# A fitted model's guesses for materials that may not exist (not first-principles results)

We ran ML-hybrid DFT (HSE06) on cadmium metasilicate (P-3c1, #165) and found that its predicted bandgap is 4.35 eV.

We ran ML-hybrid DFT (HSE06) on Na1 O14 Ru2 Si4 (P-1, #2) and found that its predicted bandgap is 0.41 eV.

When Cs1 Na1 Se3 Ti1 (C2/c, #15) is calculated with ML-GW (G₀W₀@r2SCAN), the predicted bandgap is 2.44 eV.

When C₁₅H₁₀F₃As₅O₂ (P-1, #2) is calculated with ML-hybrid DFT (HSE06), the predicted bandgap is 3.33 eV.

When O15 Si4 Sn1 Sr5 (P1, #1) is calculated with ML-hybrid DFT (HSE06), the predicted bandgap is 5.52 eV.

When lanthanum diarsenide (P2₁/c, #14) is calculated with ML-hybrid DFT (HSE06), the predicted bandgap is 0.32 eV.

When Cd1 Ga6 S4 Sn1 Te8 (P1, #1) is calculated with ML-hybrid DFT (HSE06), the predicted bandgap is 1.70 eV.

We ran ML-hybrid DFT (HSE06) on PuCo2Ge2 (I4/mmm) and found that its predicted bandgap is 0.00 eV.

When Fe4 Ge1 O7 (Pmn2₁, #31) is calculated with ML-evGW0, the predicted bandgap is 2.27 eV.

We ran ML-hybrid DFT (HSE06) on Al6 Ca4 Cr1 O16 (I-4m2, #119) and found that its predicted bandgap is 3.99 eV.

When Na2Mg4HgSe7 (P21/c) is calculated with ML-DD-RSH-CAM with spin-orbit coupling, the predicted bandgap is 2.26 eV.

When Ca2 I1 O6 Rb1 (I-42d, #122) is calculated with ML-hybrid DFT (HSE06), the predicted bandgap is 4.45 eV.